{"compound": "Ge/GaSb0.6875P0.3125 heterojunction, (001) orientation, at the in-plane lattice constant of Zn0.8125Cd0.1875Se", "method": "ML-HSE06 + SOC", "remark": "this method failed a lab check", "electron barrier from the first layer into the second [eV]": 0.37}
{"compound": "LuNbO4", "space_group": "No. 88", "system": "carbon substituting for oxygen (C_O), in the growth that favours it most", "method": "ML-r2SCAN with HSE06 band edges", "remark": "further charges may be stable", "formation energy with Fermi level in mid gap [eV]": 3.48}
{"compound": "AlFe7Cu15Si3Au12", "space_group": "No. 65", "method": "ML-r2SCAN", "plasma frequency [eV]": 3.83}
{"compound": "Ni(001)/fluorite-structured SrF2(110) stack", "method": "ML-r2SCAN+rVV10 with HSE06 band edges", "electron barrier [eV]": 3.69}